Q: What does an ML model of the study of adsorption in HSE06+D4 (starting from r²SCAN+rVV10's structures) give for As1 Cr1 Sb1(100) surface in P2_1/c?
A: The H* adsorption energy ΔE_ads (hybrid DFT, HSE06+D4) is -0.01 eV.

Task: estimate the ML-r²SCAN+rVV10 result for melt-quenched amorphous Si-Sr-Al-O-N (cation ratio Si:Sr:Al = 75:15:10, N/(N+O) = 0.45) (remark: a learned potential made the glass).
Answer: ΔE_f -2.15 eV per atom

Q: What does ML-r²SCAN+rVV10 give for Ba2RhPd3Bi4 in P-4m2?
A: The bulk elastic modulus is 77 GPa.

Q: What does ML-r²SCAN+rVV10 give for Co1 S2 Sr1(001) surface in P2_1/c (from the bulk band edges)?
A: The valence band maximum below the vacuum level is 4.49 eV.

Q: What does ML-DFT (r2SCAN) give for MgZn3 in Pm-3m?
A: The bulk elastic modulus is 69 GPa.

Q: What does ML-r²SCAN+rVV10 give for As2 Mo3 Te2 in R3m?
A: The bulk elastic modulus is 67 GPa.

Task: estimate the ML-hybrid DFT (HSE06) result for the Sb(i) defect in In1 Sb1 Se3 in Pmma (remark: further charges may be stable).
Answer: (+/0) donor level above the valence band 1.07 eV

Q: What does ML-r²SCAN+U give for a neutral Ni vacancy in YNiO(PO4) in P21/c (Ni-rich)?
A: The energy of formation is 4.78 eV.

Task: estimate the ML-r²SCAN+rVV10 result for Ga7 K2 Sn1 in P-4m2.
Answer: plasma frequency 4.84 eV

Q: What does ML-DFT (r2SCAN) give for the AuAl2/GaAs(001) interface?
A: The specific interface energy γ_i is 0.94 J m-2.

Q: What does ML-DFT (r2SCAN) give for Au2S3 in Pnma?
A: The static dielectric constant κ is 11.7.

Q: What does ML-r²SCAN+U give for Sc3Ti4FeSb4O24 in P-31c (at 300 K)?
A: The lattice contribution to thermal conductivity in the isotopically pure limit is 6.1 W/mK.

Task: estimate the ML-DFT (r2SCAN) result for Ni5 O40 Pa10 Tc2 W3 in P-1.
Answer: predicted bandgap energy 0.51 eV

Q: What does ML-DFT (r2SCAN) give for Al3 Au4 La2 Sn1 in P-4m2?
A: The plasma frequency is 4.63 eV.

Task: estimate the ML-hybrid DFT (HSE06) result for Cr1 Cs1 I3(201) surface in Pbcn (from the bulk band edges).
Answer: valence band maximum below the vacuum level 5.46 eV

Q: What does ML-DFT (r2SCAN) give for C and N on each other's sites in C2 N4 Ti1 in Pn-3m (charge: 0)?
A: The site-exchange energy for two neighboring atoms is 2.31 eV.